Surrogate-model predictions

crystal & symmetry & case & functional & remark & result \\
\hline
Y3Al5O12 & Ia-3d & C migration by the interstitial mechanism, garnet, charge 0 & estimated r2SCAN & - & migration barrier 1.36 eV \\
4H-silicon carbide & - & Ga on the C site paired with P on the C site & ML-HSE06 & shallow levels aren't counted & (1+/0) CTL above the VBM 0.94 eV \\
BeO & P63mc & Nb migration by the vacancy mechanism, wurtzite, on Be's site, paired with a vacancy of Be, charge +1 & surrogate r2SCAN & - & migration barrier 2.69 eV \\
diamond cubic silicon & Fd$\bar{3}$m & Y on a lattice site paired with an interstitial Li atom & ML-HSE06 & - & association energy (> 0 is attractive) for Y$_{Si}^{0}$ + Li$_{i}^{1+}$ → (Y$_{Si}$–Li$_{i}$)$^{1+}$ 0.47 eV \\
cubic boron arsenide & F$\bar{4}$3m & Na on the B site paired with Ta on the B site & ML-estimated HSE06 & shallow levels aren't counted & (1+/0) CTL above the VBM 0.44 eV \\
yttrium oxyfluoride & R$\bar{3}$m & Ru$_{i}$ diffusion, rhombohedral, q = 0 & ML-estimated HSE06 & - & migration barrier 1.71 eV \\
titanium monocarbide & Fm$\bar{3}$m & vacancy-assisted diffusion of substitutional F on Ti sites, rock-salt & estimated r2SCAN & - & migration barrier 5.17 eV \\
zinc blende gallium(III) phosphide & F$\bar{4}$3m & Hf on the Ga site paired with an interstitial Cu atom & ML-predicted HSE06 & shallow levels aren't counted & (2+/0) CTL above the VBM 1.43 eV \\
theta-aluminum oxide & - & Mg on the Al site paired with Mg on the Al site & estimated HSE06 & - & association energy (> 0 is attractive) for Mg$_{Al}^{0}$ + Mg$_{Al}^{0}$ → (Mg$_{Al}$–Mg$_{Al}$)$^{0}$ 0.42 eV \\
rhombohedral LAO & R$\bar{3}$c & Hf on the Al site paired with Y on the Al site & ML-HSE06 & - & association energy (> 0 is attractive) for Hf$_{Al}^{1+}$ + Y$_{Al}^{0}$ → (Hf$_{Al}$–Y$_{Al}$)$^{1+}$ 0.06 eV \\
ordered Hf$_{0.5}$Zr$_{0.5}$O$_{2}$ & Pc & B on the Zr site paired with an interstitial Mn atom, long-range-ordered alloy & ML-estimated HSE06 & shallow levels aren't counted & (3-/4-) CTL above the VBM 5.49 eV \\
2H-molybdenum disulphide & - & Re on the Mo site paired with Sn on the Mo site & estimated HSE06 & - & association energy (> 0 is attractive) for neutral defects 1.2 eV \\
CuAu-I ordered In$_{0.5}$Ga$_{0.5}$As & - & Mg on the In site paired with Sb on the In site, long-range-ordered alloy & ML-HSE06 & - & association energy (> 0 is attractive) for Mg$_{In}^{1-}$ + Sb$_{In}^{2+}$ → (Mg$_{In}$–Sb$_{In}$)$^{1+}$ 0.48 eV \\
β-gallium(III) oxide & - & O on the Ga site paired with an O interstitial & ML-HSE06 & shallow levels aren't counted & (2+/1+) CTL above the VBM 1.03 eV \\
wurtzite zinc(II) oxide & P6$_{3}$mc & Sr on the Zn site paired with Zr on the Zn site & ML-estimated HSE06 & - & association energy (> 0 is attractive) for Fermi energy at the valence band edge 0.09 eV \\
titania & I4$_{1}$/amd & Co$_{i}$ diffusion, anatase, q = +2 & ML-estimated HSE06 & - & migration barrier 0.85 eV \\
hexagonal gallium(III) nitride & - & Ca on the Ga site paired with Ge on the Ga site & estimated HSE06 & shallow levels aren't counted & (1+/0) CTL above the VBM 0.18 eV \\
zinc blende Si$_{0.5}$Ge$_{0.5}$ & F$\bar{4}$3m & Ga on the Si site paired with Pd on the Ge site, long-range-ordered alloy & estimated HSE06 & - & association energy (> 0 is attractive) for Ga$_{Si}^{1-}$ + Pd$_{Ge}^{1+}$ → (Ga$_{Si}$–Pd$_{Ge}$)$^{0}$ 0.63 eV \\
IGZO & P2/m & Mn on the In site paired with an interstitial N atom, long-range-ordered alloy & surrogate HSE06 & - & association energy (> 0 is attractive) for Mn$_{In}^{1+}$ + N$_{i}^{2+}$ → (Mn$_{In}$–N$_{i}$)$^{3+}$ -0.03 eV \\
GeO2 & P42/mnm & Mo migration by the interstitial mechanism, rutile, charge +4 & ML-estimated r2SCAN & - & migration barrier 1.65 eV \\
zinc blende indium(III) phosphide & F$\bar{4}$3m & Zn on the In site paired with an interstitial Be atom & surrogate HSE06 & - & association energy (> 0 is attractive) for Fermi energy at the conduction band edge 1.03 eV \\
baddeleyite-type hafnia & - & Ba on the Hf site paired with an interstitial Be atom & ML-predicted HSE06 & - & association energy (> 0 is attractive) for Fermi energy at the conduction band edge 0.16 eV \\
hexagonal La2O3 & P-3m1 & Cl on O's site next to Sr on La's site & ML-HSE06 & - & association energy (> 0 is attractive) for Cl$_{O}^{1+}$ + Sr$_{La}^{1-}$ → (Cl$_{O}$–Sr$_{La}$)$^{0}$ 0.41 eV \\
BN & F-43m & K on B's site next to Sn on B's site & surrogate HSE06 & - & association energy (> 0 is attractive) for K$_{B}^{0}$ + Sn$_{B}^{1+}$ → (K$_{B}$–Sn$_{B}$)$^{1+}$ 1.03 eV \\
zirconium dioxide & P2$_{1}$/c & Hf$_{i}$ diffusion, monoclinic, q = 0 & estimated r2SCAN & - & migration barrier 2.45 eV \\
hafnium orthosilicate & I4$_{1}$/amd & Ga on the Si site paired with an interstitial vanadium atom & ML-HSE06 & shallow levels aren't counted & (0/1-) CTL above the VBM 5.43 eV \\
diamond-cubic Ge & Fd-3m & Cl on Ge's site next to interstitial F & ML-HSE06 & shallow levels aren't counted & (2+/0) CTL above the VBM 0.53 eV \\
romarchite (stannous oxide) & - & Mg on the Sn site paired with Zn on the Sn site & estimated HSE06 & - & association energy (> 0 is attractive) for Fermi energy at mid-gap 0.22 eV \\
rutile SnO2 & P42/mnm & Ta on Sn's site next to interstitial F & ML-estimated HSE06 & - & association energy (> 0 is attractive) for Ta$_{Sn}^{1+}$ + F$_{i}^{0}$ → (Ta$_{Sn}$–F$_{i}$)$^{1+}$ 0.38 eV \\
2H-tungsten disulphide & P6$_{3}$/mmc & Hf on the W site paired with Mg on the W site & ML-predicted HSE06 & shallow levels aren't counted & (0/1-) CTL above the VBM 0.1 eV \\
copper(I) oxide & Pn$\bar{3}$m & Cl on the O site paired with an interstitial N atom & ML-HSE06 & - & association energy (> 0 is attractive) for Cl$_{O}^{1+}$ + N$_{i}^{1-}$ → (Cl$_{O}$–N$_{i}$)$^{0}$ 0.9 eV \\
C & Fd-3m & vacancy of C next to interstitial Cu & ML-estimated HSE06 & shallow levels aren't counted & (1-/2-) CTL below the CBM 0.59 eV \\